ML estimates for materials that may not exist

wurtzite-derived Zn<sub>2</sub>PN<sub>3</sub> by ML-r2SCAN+rVV10, quasi-harmonic to first order => r2SCAN-calculated average linear thermal expansivity at T = 300 K 5 ×10⁻⁶ K⁻¹
La<sub>3</sub>Sc<sub>3</sub>W<sub>2</sub> (P-6m2) by ML-DFT (r2SCAN) => orientation-averaged linear expansion coefficient α(300 K) 10 ×10⁻⁶ K⁻¹